Estimates, from a fitted model

Bear in mind that ZnNi3C has an ML-estimated θ_D of 304 kelvin.
Bear in mind that Yb3Pt (space group Pnma) has an ML-estimated θ_D of 134 kelvin.
Bear in mind that Sr₂Yb₂Sb₂OF₂ has an ML-estimated θ_D of 208 kelvin.
Bear in mind that CaCu1.86P0.6Sb1.4 has an ML-estimated θ_D of 262 kelvin.